According to ML-PBEsol, RbYO3 (space group Pm-3m, cubic) has a B_0 of 101 GPa.
At the ML-r2SCAN level, ThPSN4 (space group P21) shows a B_0 of 113 GPa.
At the ML-r2SCAN+rVV10 level, Ca3LaZn4 (space group R-3m, rhombohedral) shows a B_0 of 41 GPa.
At the ML-r2SCAN level, UMgC2 (space group P4/nmm, tetragonal) shows a B_0 of 140 GPa.
At the ML-r2SCAN+rVV10 level, DySBr (space group Pmmn) shows a B_0 of 26 GPa.
According to ML-r2SCAN, Pd16RuGe15 (space group Cm, monoclinic) has a B_0 of 139 GPa.
At the ML-r2SCAN level, BaAuTl3 (space group I4mm, tetragonal) shows a B_0 of 41 GPa.
According to ML-r2SCAN, Y10Ga4Pd (space group P-3, trigonal) has a B_0 of 58 GPa.
At the ML-r2SCAN+U level, NpMn2AuTe2O12 (space group C2/c, monoclinic) shows a B_0 of 104 GPa.
At the ML-r2SCAN level, Co2Re7 (space group P-3m1, trigonal) shows a B_0 of 344 GPa.
According to ML-r2SCAN, Ba6Y2Al4O15 (space group P2/c, monoclinic) has a B_0 of 100 GPa.
According to ML-r2SCAN+rVV10, C2H8Mg2ClN5O3Te2 (space group P-1, triclinic) has a B_0 of 20 GPa.
At the ML-r2SCAN level, CrHfAlC (space group P-3m1, trigonal) shows a B_0 of 146 GPa.
According to ML-r2SCAN, Li8Hg3RhSn4Se16 (space group Cm, monoclinic) has a B_0 of 31 GPa.
According to ML-r2SCAN+rVV10, Sr3Ge2Sb4 (space group Pc, monoclinic) has a B_0 of 37 GPa.
At the ML-r2SCAN level, La2FeZr3F20 (space group P1, triclinic) shows a B_0 of 28 GPa.